Formula & Space group & Functional & Result \\
\hline
YInAl2O6 & R3 & ML-r²SCAN & r2SCAN electronic dielectric constant 3.8 \\
AgDy12LiTe9S13 & Cmcm, orthorhombic & ML-r²SCAN & r2SCAN electronic dielectric constant 8 \\
MnAu$_2$S$_4$O$_{16}$ & Fdd2 & ML-HSE & clamped-ion dielectric permittivity ε(∞) 3.1 \\
AuAlBe$_3$Mg$_5$Se$_{10}$ & R-3m & ML-r²SCAN & clamped-ion dielectric permittivity ε(∞) 6.4 \\